Learned estimates of DFT results for possibly hypothetical materials (not simulated directly)

When glassy Zn₀.₄₆In₀.₃₃Ga₀.₂₁O₁.₂₇ is calculated with ML-r²SCAN (remark: a learned potential made the glass), the static dielectric constant is 14. When amorphous Si59Mg28Zr8Y5 oxynitride with 45% N is calculated with ML-r²SCAN (remark: a learned potential made the glass), the static dielectric constant is 10. When glassy Sn₀.₂₁Sb₀.₁₂Se₀.₆₇ is calculated with ML-r²SCAN (remark: a learned potential made the glass), the static dielectric constant is 19. When glassy LaHfOxNy (La:Hf = 53:47, O:N = 59:41) is calculated with ML-r²SCAN (remark: a learned potential made the glass), the static dielectric constant is 25.